orthorhombic Sc4O2S in #65; ML-DFT (r2SCAN); elastic constant C11 200 GPa
orthorhombic Ba2In3 in #71; ML-DFT (r2SCAN); elastic constant C11 59 GPa
tetragonal Ta6Nb4O7 in #139; ML-DFT (r2SCAN); elastic constant C11 447 GPa
hexagonal Ca6Zn2Si in #189; ML-DFT (r2SCAN); elastic constant C11 47 GPa
monoclinic Sc6I5Te in #12; ML-r²SCAN+rVV10; elastic constant C11 64 GPa
Sr2In3Al4Ge in P-4m2; ML-DFT (r2SCAN); elastic constant C11 68 GPa
rhombohedral Ca4Zn3Sn in #166; ML-DFT (r2SCAN); elastic constant C11 78 GPa
orthorhombic Au5GaAl in #74; ML-DFT (r2SCAN); elastic constant C11 156 GPa